At the ML-r2SCAN+rVV10 shifted to the HSE06 gap level, CsK<sub>8</sub>Rb<sub>7</sub>NaLi<sub>7</sub>Cl<sub>24</sub> (space group Cmcm, #63) shows an onset of direct absorption at 1 per μm of 6.48 eV.
According to ML-r2SCAN shifted to the HSE06 gap, LiMg6ScO8 (space group P4/mmm) has an onset of direct absorption at 1 per μm of 6.52 eV.